| Formula | Space group | Theory | Result |
|---|---|---|---|
| Ga2O8Si2Zn | C2/c, #15 | ML-HSE06 | electronic permittivity 2.77 |
| Ac2CeCoO15Pu2Rb4 | P2_1/c, #14 | ML-HSE06 | electronic permittivity 4.24 |
| SnO(TeO4) | C2/c | ML-r2SCAN | electronic permittivity 3.86 |
| HNaS4Se | P2_1/c, #14 | ML-HSE06 | electronic permittivity 4.16 |
| Ba7O48SnTa16 | P-31m, #162 | ML-r2SCAN | electronic permittivity by r2SCAN 3.78 |
| F5OYZr | I4mm, #107 | ML-r2SCAN | electronic permittivity by r2SCAN 2.38 |
| Ag3GaHf3In2S12 | P-1, #2 | ML-r2SCAN | electronic permittivity by r2SCAN 7.22 |
| La2ZnSiO6 | P-1 | ML-r2SCAN | electronic permittivity by r2SCAN 3.84 |
| MgO12PbSTe3 | P-1, #2 | ML-r2SCAN | electronic permittivity 3.93 |
| CsNd2Fe4Te7 | P21 | ML-HSE06 | electronic permittivity 8.6 |
| CrMgO7P2 | C2, #5 | ML-HSE06 | electronic permittivity 2.82 |
| Ag2Ba2S5Th | C2/m, #12 | ML-HSE06 | electronic permittivity 5.64 |